A fitted model's guesses for known or invented materials

| Compound | Space group | Functional | Result |
|---|---|---|---|
| tetragonal Ba3 Ca1 O12 Zr4 | I4mm | ML-r2SCAN+rVV10 | hole mass 2.34 m_e |
| rhombohedral Bi1 Cs3 I6 O20 Zr1 | R-3 | ML-DFT (r2SCAN) | hole mass 4.8 m_e |
| triclinic C16H8F6O6Te2 | P-1 | ML-r2SCAN+rVV10 | hole mass 3.7 m_e |
| monoclinic Al7 Fe1 O24 Sr12 | P2 | ML-r2SCAN+U | hole mass 18.4 m_e |
| monoclinic Ca2 Cr1 O6 Sb1 | C2/m | ML-r2SCAN+U | hole mass 3.5 m_e |
| monoclinic K4 Np1 Pu3 Se8 | Cm | ML-r2SCAN+rVV10 | hole mass 2.54 m_e |
| triclinic C28H18Br6 | P-1 | ML-r2SCAN+rVV10 | hole mass 5.0 m_e |
| CsRbPbCl4 | I4mm | ML-r2SCAN+rVV10 | hole mass 0.35 m_e |
| triclinic C11H15Bi3O3S | P-1 | ML-r2SCAN+rVV10 | hole mass 3.7 m_e |
| monoclinic Ba1 O11 Si2 Tl4 | C2/c | ML-r2SCAN+U | hole mass 3.8 m_e |
| Tl3Sc(SO4)4F4 | P-1 | ML-r2SCAN+rVV10, averaged at 300 K | mean hole mass 6.7 mₑ |
| V2Ni2AlSb | I-42d | ML-DFT (r2SCAN) | hole mass 2.22 m_e |
| trigonal Al1 Ge1 H2 | P3m1 | ML-r2SCAN+rVV10 | hole mass 0.59 m_e |
| KNaMoS4 | P21/m | ML-r2SCAN+rVV10 | hole mass 1.40 m_e |
| monoclinic Mn1 O6 Po1 Sb1 | Cc | ML-r2SCAN+U | hole mass 3.8 m_e |
| NaLiCeS3 | P-62m | ML-r2SCAN+rVV10 | hole mass 2.41 m_e |